half-Heusler ZrCoBi, Ge atom occupying a Bi lattice site / ML-HSE06 (remark: further charges may be stable) / (0/-) thermodynamic transition level above the valence band edge 0.07 eV
GeAsP (C2), temperature: 300 / ML-r2SCAN+rVV10 / direction-averaged phonon thermal conductivity of the isotopically pure crystal at 300 K from the Boltzmann transport equation with r2SCAN 16.1 W/(m K)
amorphous Si53Al47 oxynitride with 20% N / ML-r²SCAN (remark: a learned potential made the glass) / static dielectric constant 6.79
Ni3Sb/diamond(111) Schottky contact / ML-r2SCAN with HSE06 band edges (remark: this method failed a lab check) / n-type barrier height 4.19 eV
amorphous P55Al33Sb12 oxide / ML-r2SCAN+rVV10 (remark: a learned potential made the glass) / formation energy per atom -2.54 eV/atom
Pnma BaCl2(001) grown on F-43m ZnS(110) / ML-r2SCAN+rVV10 with HSE06 band edges / valence band offset E_v(film) − E_v(substrate) -1.57 eV
SrCa2TeO6 (P21/c), (11-1) facet / ML-r²SCAN / valence band maximum below the vacuum level 4.51 eV
Pt(110)/single-layer PtTe2 / ML-r2SCAN+rVV10 with HSE06 band edges (remark: this method failed a lab check) / n-type barrier height 1.02 eV
Pd5Au7 (R-3m), (01-12) surface / ML-r²SCAN / work function 5.23 eV
Ag2MgTiTe4 (I-42m), Ti-on-Mg antisite / ML-HSE06 (remark: further charges may be stable) / (+/0) thermodynamic transition level above the valence band edge 0.48 eV
amorphous Zr72S28 / ML-r2SCAN with HSE06's shift (remark: a learned potential made the glass; this method failed a lab check) / estimated E_Tauc 2.96 eV
SnTh3O8 (P4/nbm), (21-1) facet / ML-r²SCAN / surface energy γ 1.13 J m⁻²